Estimated by a model fitted to DFT

| formula | theory | remark | ideal work of separation [J m-2] |
|---|---|---|---|
| P63/mmc Pt2B(0001) on P-6m2 WN(10-12) | ML-r2SCAN+rVV10 | - | 4.38 |
| CaSe(100) with an AuSn(101̄1) overlayer | ML-r2SCAN+rVV10 | this method failed a lab check: work of separation | 0.73 |
| Pmmn Cu3Ge(001) on Fd-3m LaRh2(100) | ML-r2SCAN+rVV10 | - | 2.9 |
| RuS₂(100) with an ErAs(100) overlayer | ML-r2SCAN+rVV10 | this method failed a lab check: work of separation | 1.54 |
| Fm-3m Co(111) on Pm-3m HoHg(111) | ML-r2SCAN+rVV10 | - | 2.93 |
| Y(0001)/Si-ended Mo₅Si₃(110) stack | ML-r2SCAN+rVV10 | this method has passed no lab check, and failed one on pairs that react | 3.12 |
| SrPd₂(100) with a Fe₄N(110) overlayer | ML-r2SCAN+rVV10 | - | 2.59 |
| Fm-3m TbTe(100) on I41/amd MoB(001) | ML-r2SCAN+rVV10 | - | 1.9 |
| Bi₂Te₂S(0001) with a hexagonal CdSe(112̄0) overlayer | ML-r2SCAN+rVV10 | - | 0.21 |
| AlP(100) with a Mo(111) overlayer | ML-r2SCAN+rVV10 | this method failed a lab check: work of separation | 3.59 |
| P63/mmc VP(10-10) on Pmc21 AlGaN2(010) [wurtzite (10-10)] | ML-r2SCAN+rVV10 | this method failed a lab check: work of separation | 1.34 |
| Ni₂Ge(100) with a NbB(010) overlayer | ML-r2SCAN+rVV10 | - | 4.13 |
| CuAl₂(101) with a V(100) overlayer | ML-r2SCAN+rVV10 | - | 3.62 |
| Fm-3m LaH2(111) on Fmmm Cs2P3(111) | ML-r2SCAN+rVV10 | this method failed a lab check: work of separation | 0.62 |
| Bi₂OS₂(001) with a ZrTe(101̄0) overlayer | ML-r2SCAN+rVV10 | this method failed a lab check: work of separation | 0.37 |
| Te₂SO₇(010) with a NdTe(100) overlayer | ML-r2SCAN+rVV10 | this method failed a lab check: work of separation | 0.66 |
| Fm-3m Ag(111) on P-31m CdAs2O6(10-11) | ML-r2SCAN+rVV10 | this method failed a lab check: work of separation | 0.84 |
| W(110)/MgTiO₃(0001) stack | ML-r2SCAN+rVV10 | this method failed a lab check: a work of adhesion's change between two substrates | 1.37 |
| PtSi(011) with a Ta₄N₅(100) overlayer | ML-r2SCAN+rVV10 | - | 2.12 |
| CrB(111) with a WC(101̄0) overlayer | ML-r2SCAN+rVV10 | - | 4.56 |
| Pd(111)/C54-structured TiSi₂(111) stack | ML-r2SCAN+rVV10 | this method has passed no lab check, and failed one on pairs that react | 3.97 |
| P-3m1 SrMg2N2(0001) on Fm-3m Cs2ZrCl6(111) | ML-r2SCAN+rVV10 | - | 0.34 |
| Mg₂Sn(111) with a TlBiS₂(0001) overlayer | ML-r2SCAN+rVV10 | - | 0.34 |
| LuNiSb(100) with a CaPtO₃(011) overlayer | ML-r2SCAN+rVV10 | - | 2.8 |